Machine-learning estimates, not calculations

Cu3Al (001)/magnesium silicon arsenide (110); ML-predicted r²SCAN+rVV10 (remark: this method failed a lab check: work of separation); work of interfacial separation 1.62 J m⁻²
TaNi3 (010)/lithium antimonide (110); ML-predicted r²SCAN+rVV10 (remark: this method failed a lab check: work of separation); work of interfacial separation 2.39 J m⁻²
Pm-3m TbHg(100) on Fd-3m MgCu2(100); ML-predicted r²SCAN+rVV10; work of interfacial separation 2.6 J m⁻²
niobium arsenide (001)/trigonal germanium dioxide (10-11); ML-predicted r²SCAN+rVV10 (remark: this method failed a lab check: work of separation); work of interfacial separation 3.9 J m⁻²
F-43m TmNiSb(100) on I-42d AgInTe2(001); ML-predicted r²SCAN+rVV10; work of interfacial separation 1.62 J m⁻²
Ni2In3 (10-10)/MgPd (111); ML-predicted r²SCAN+rVV10; work of interfacial separation 2.66 J m⁻²
niobium (110)/KLaTe2 (10-11); ML-predicted r²SCAN+rVV10 (remark: this method failed a lab check: work of separation); work of interfacial separation 1.2 J m⁻²
TaNi2 (001)/bismuth oxytelluride (101); ML-predicted r²SCAN+rVV10 (remark: this method failed a lab check: work of separation); work of interfacial separation 1.91 J m⁻²
titanium disilicide (010) [Cmcm]/Rb2PtC2 (10-10); ML-predicted r²SCAN+rVV10 (remark: this method failed a lab check: work of separation); work of interfacial separation 0.55 J m⁻²
cesium hexachloroplatinate (111)/thallium hexachloroplatinate (111); ML-predicted r²SCAN+rVV10; work of interfacial separation 0.32 J m⁻²
ScPt3 (111)/titanium (10-10); ML-predicted r²SCAN+rVV10; work of interfacial separation 5.13 J m⁻²
silver chloride (100)/calcium zirconate (001); ML-predicted r²SCAN+rVV10; work of interfacial separation 0.73 J m⁻²
rhodium (111)/calcium chloride (110); ML-predicted r²SCAN+rVV10 (remark: this method failed a lab check: work of separation); work of interfacial separation 0.57 J m⁻²
Pmc21 InGaN2(010) [wurtzite (10-10)] on Cmc21 Zn2PN3(100); ML-predicted r²SCAN+rVV10; work of interfacial separation 1.68 J m⁻²
hexagonal lanthanum (0001)/Al5C3N (0001); ML-predicted r²SCAN+rVV10 (remark: this method failed a lab check: work of separation); work of interfacial separation 1.3 J m⁻²
rhodium silicide (110)/Nb2AlC (0001); ML-predicted r²SCAN+rVV10; work of interfacial separation 4.37 J m⁻²
strontium metatantalate (001)/gadolinium scandate (100); ML-predicted r²SCAN+rVV10; work of interfacial separation 1.85 J m⁻²
RbHoSe2 (10-14)/SnF3 (110); ML-predicted r²SCAN+rVV10; work of interfacial separation 0.53 J m⁻²
interface between aluminum (111) and Ti-terminated titanium tin carbide (0001); ML-predicted r²SCAN+rVV10 (remark: this method has passed no lab check, and failed one on pairs that react); work of separation (WoS) 3.69 J m⁻²
zinc germanium arsenide (110)/Sr2Sn (001); ML-predicted r²SCAN+rVV10; work of interfacial separation 1.28 J m⁻²
I4/mmm Gd2BiO2(101) on P6/mmm YGa2(0001); ML-predicted r²SCAN+rVV10; work of interfacial separation 2.22 J m⁻²
MgAu (100)/dititanium nitride (110); ML-predicted r²SCAN+rVV10; work of interfacial separation 3.37 J m⁻²
Pm-3m VIr3(100) on Fm-3m Ni(111); ML-predicted r²SCAN+rVV10; work of interfacial separation 5.54 J m⁻²
Fm-3m YB12(111) on P63/mmc Mg(0001); ML-predicted r²SCAN+rVV10; work of interfacial separation 4.1 J m⁻²